Estimated by a model fitted to DFT

Formula	Symmetry	Case	Theory	Remark	Result
c-In2O3	-	complex formed by a Br-on-O substitution and a F interstitial	ML-estimated HSE06	shallow levels aren't counted	(+2/0) charge transition level below the CBM 1.7 eV
4H-SiC	P6_3mc, hexagonal	complex formed by a Ge-on-C substitution and a Sc-on-Si substitution	surrogate HSE06	-	pairing energy (energy released on pairing) for Ge_{C}[+1] + Sc_{Si}[0] ⇌ (Ge_{C}-Sc_{Si})[+1] 0.9 eV
cuprite Cu2O	-	complex formed by a F interstitial and a H interstitial	surrogate HSE06	-	pairing energy (energy released on pairing) for F_{i}[-1] + H_{i}[+1] ⇌ (F_{i}-H_{i})[0] 1.41 eV
InP (indium phosphide)	-	complex formed by a Mg-on-In substitution and a Cr interstitial	surrogate HSE06	-	pairing energy (energy released on pairing) for Mg_{In}[-1] + Cr_{i}[+1] ⇌ (Mg_{In}-Cr_{i})[0] 0.57 eV
ZnSe (zinc selenide)	-	Co diffusing interstitially, +2 charge state	surrogate r2SCAN	-	migration barrier 0.5 eV
h-BN	-	complex formed by a B-on-N antisite and a Mo-on-B substitution	ML-predicted HSE06	shallow levels aren't counted	(+1/0) charge transition level above the VBM 2.94 eV
2H-WSe2	P63/mmc	Na on W's site next to S on Se's site	ML-HSE06	shallow levels aren't counted	(-3/-4) charge transition level above the VBM 1.42 eV
Si	-	complex formed by a F interstitial and a native Si interstitial	ML-estimated HSE06	-	pairing energy (energy released on pairing) for F_{i}[+1] + Si_{i}[0] ⇌ (F_{i}-Si_{i})[+1] 1.98 eV
rutile SnO2	-	complex formed by an In-on-Sn substitution and a La-on-Sn substitution	surrogate HSE06	-	pairing energy (energy released on pairing) for In_{Sn}[0] + La_{Sn}[+1] ⇌ (In_{Sn}-La_{Sn})[+1] 0.88 eV
AlN (aluminum nitride)	-	complex formed by an As-on-N substitution and a Mg-on-Al substitution	surrogate HSE06	-	pairing energy (energy released on pairing) for Fermi energy at mid-gap -0.12 eV
Ge	-	Mo diffusing interstitially, +2 charge state	ML-predicted HSE06	-	migration barrier 1.12 eV
HfSiO4	I4_1/amd, tetragonal	complex formed by a Cd-on-Hf substitution and a N-on-O substitution	ML-predicted HSE06	-	pairing energy (energy released on pairing) for Cd_{Hf}[-1] + N_{O}[+4] ⇌ (Cd_{Hf}-N_{O})[+3] 3.9 eV
YOF	R-3m, rhombohedral	Zr diffusing interstitially, rhombohedral, +4 charge state	surrogate r2SCAN	-	migration barrier 2.55 eV
diamond (C)	-	complex formed by a substitutional B impurity and a Cr interstitial	ML-estimated HSE06	-	pairing energy (energy released on pairing) for Fermi energy at the valence band edge 2.95 eV
TiSi2 (titanium silicide)	Fddd, orthorhombic	vacancy-mediated Re diffusion on the Si sublattice, C54	ML-r2SCAN	-	migration barrier 1.77 eV
quartz (SiO2)	P3_221, trigonal	complex formed by a Ge-on-Si substitution and a Cu interstitial	surrogate HSE06	shallow levels aren't counted	(+2/+1) charge transition level above the VBM 1.32 eV
tetragonal GeO2	-	complex formed by a P-on-O substitution and a S-on-O substitution	ML-predicted HSE06	shallow levels aren't counted	acceptor ionization energy (0/-1) 2.43 eV
NiSi2 (nickel silicide)	Fm-3m, cubic	H diffusing interstitially, fluorite-type	estimated r2SCAN	-	migration barrier 0.41 eV
Al2O3	C2/m	W migration by the vacancy mechanism, θ-phase, on Al's site, paired with a vacancy of Al, charge -2	surrogate r2SCAN	-	migration barrier 3 eV
tungstenite (WS2)	P6_3/mmc, hexagonal	complex formed by a Se-on-S substitution and a H interstitial	ML-estimated HSE06	-	pairing energy (energy released on pairing) for neutral pair from neutral constituents 0.01 eV
InGaZnO4	P2/m	P on Ga's site next to Zn on Ga's site, an ordered alloy	estimated HSE06	-	pairing energy (energy released on pairing) for neutral pair from neutral constituents 3.15 eV
HfO2 (hafnium oxide)	Pca2_1, orthorhombic	complex formed by a W-on-Hf substitution and the Hf vacancy	surrogate HSE06	shallow levels aren't counted	(-2/-3) charge transition level below the CBM 2.16 eV
ZrSiO4	I41/amd	Y on Si's site next to interstitial Co	ML-predicted HSE06	-	pairing energy (energy released on pairing) for Y_{Si}[0] + Co_{i}[+3] ⇌ (Y_{Si}-Co_{i})[+3] 0.75 eV
MgO	Fm-3m	Al on Mg's site next to C on Mg's site	ML-HSE06	-	pairing energy (energy released on pairing) for Al_{Mg}[+1] + C_{Mg}[0] ⇌ (Al_{Mg}-C_{Mg})[+1] 0.48 eV
beta-Si3N4	-	complex formed by a C-on-Si substitution and an I-on-N substitution	ML-predicted HSE06	-	pairing energy (energy released on pairing) for C_{Si}[0] + I_{N}[0] ⇌ (C_{Si}-I_{N})[0] 3.8 eV
wurtzite GaN	P63mc	interstitial Cu next to interstitial Ga	ML-predicted HSE06	shallow levels aren't counted	(+4/+2) charge transition level below the CBM 2.01 eV
Sc2O3	Ia-3	S migration by the interstitial mechanism, bixbyite, charge +2	estimated HSE06	-	migration barrier 1.67 eV
rutile TiO2	P4_2/mnm, tetragonal	complex formed by a C-on-Ti substitution and a Li-on-Ti substitution	ML-estimated HSE06	-	pairing energy (energy released on pairing) for C_{Ti}[0] + Li_{Ti}[-1] ⇌ (C_{Ti}-Li_{Ti})[-1] 0.8 eV
GaAs (gallium arsenide)	-	complex formed by a Cl interstitial and a Cr interstitial	estimated HSE06	-	pairing energy (energy released on pairing) for Cl_{i}[0] + Cr_{i}[+1] ⇌ (Cl_{i}-Cr_{i})[+1] 0.83 eV
CdTe (cadmium telluride)	-	complex formed by a Zr-on-Cd substitution and a Co interstitial	ML-predicted HSE06	-	pairing energy (energy released on pairing) for neutral pair from neutral constituents 0.32 eV
alpha-SnO	P4/nmm, tetragonal	complex formed by a Mg-on-Sn substitution and an Y-on-Sn substitution	estimated HSE06	shallow levels aren't counted	(+1/-1) charge transition level above the VBM 0.22 eV
Y2O3	Ia-3	Co migration by the interstitial mechanism, bixbyite, charge +3	surrogate r2SCAN	-	migration barrier 1.54 eV